Machine-learning estimates, not calculations

crystal  symmetry  case  functional  result
monoclinic hafnium dioxide  No. 14  complex formed by W replacing Hf and Cu at an interstitial site  ML-estimated HSE06  binding energy (energy cost of separating the pair) for (W_Hf–Cuᵢ)⁺² formed from W_Hf⁺¹ + Cuᵢ⁺¹ 0.16 eV
4H-SiC  P63mc  F on C's site next to interstitial Co  estimated HSE06  binding energy (energy cost of separating the pair) for neutral defects 2.41 eV